Estimates, from a fitted model

Table. ML-estimated energy gap [eV].
CrH6NO7 3.11
Yb1.6Lu0.4ZnS4 2.44
Rb2AgBr2F (Pnma, orthorhombic) 3.46
Cs2K0.05Na0.95SbCl6 3.22
Ba2YLaSe5 2.24
H3WClO4 4.15
PdBr4 1.15
Co2As7HO14 2.98